Hf (Im-3m), Fe as a dilute alloying solute / ML-r²SCAN / heat of solution ΔH_sol from the pure element 0.8 eV
Au (Fm-3m), dilute Pa solute / ML-r²SCAN / heat of solution ΔH_sol from the pure element -1.0 eV
Sn (R-3m), Ag as a dilute alloying solute / ML-r²SCAN+rVV10 / heat of solution ΔH_sol from the pure element 0.8 eV